# Machine-learning estimates (not first-principles results)

compound	symmetry	theory	vibrational free energy at 298 K [meV per atom]
Hg4MnSe5	I-4	ML-r2SCAN+rVV10	-72
ZnP2O6 (zinc metaphosphate)	C2/m, no. 12	ML-r2SCAN meta-GGA	76
Sr3MoO6	R-3, no. 148	ML-r2SCAN meta-GGA	25
Sr3AuRhO6	C2/c, no. 15	ML-r2SCAN+U	19
Bi4NiS7	C2/m, no. 12	ML-r2SCAN+rVV10	-32
NbNi2	Fd-3m, no. 227	ML-r2SCAN meta-GGA	-9
NaLiBe3O4	I4/m, no. 87	ML-r2SCAN meta-GGA	83
SiSc2	Pa-3	ML-r2SCAN meta-GGA	0
Cs2Al7S2Br7O12	P2_1/c, no. 14	ML-r2SCAN+rVV10	26
YbMgNiH4	P2_13, no. 198	ML-r2SCAN meta-GGA	92
CuCr3O8	C2/m, no. 12	ML-r2SCAN+U	48
Ge2TeS2	Cc	ML-r2SCAN+rVV10	-33
Cs6InSb3	P2_1/m, no. 11	ML-r2SCAN+rVV10	-97
Sr(SCN)2 (strontium thiocyanate)	C2/c, no. 15	ML-r2SCAN meta-GGA	43
CdRu2O6	P-31m, no. 162	ML-r2SCAN meta-GGA	39
Ca2CoO2F2	I4/mmm, no. 139	ML-r2SCAN meta-GGA	20